# Properties predicted by machine learning for materials that may not exist (not calculations)

Formula, Space group, Case, Method, Remark, Result
Sc2CO, Fddd, -, ML-r²SCAN, -, electronic contribution to the dielectric constant 12
Hf2Re, I4/mmm, -, ML-r²SCAN, -, E_f -0.3 eV/atom
GeSiON2, Cm, -, ML-r²SCAN, -, B_0 123 GPa
amorphous Al91Fe9 oxide, -, -, ML-r2SCAN with HSE06's shift, a learned potential made the glass; this method failed a lab check, estimated optical band gap E_g from the Tauc plot 4.4 eV
Ca4As2Se, Fd-3m, -, ML-r2SCAN+rVV10, -, estimated E_gap 1.7 eV
Zn2MnTe3, Cc, -, ML-r2SCAN+rVV10, -, m_h* 0.9 m_0
film of Rh(111) on Pd-terminated PdCoO2(0001), -, -, ML-r2SCAN+rVV10, this method failed a lab check, reversible work per unit area to separate the interface into two free surfaces 4.8 J m⁻²
Cd3Se2S, Cc, promethium substitutional on cadmium, ML-HSE06, further charges may be stable; 4f levels left out, trap level E_t − E_v (0/+) 1.7 eV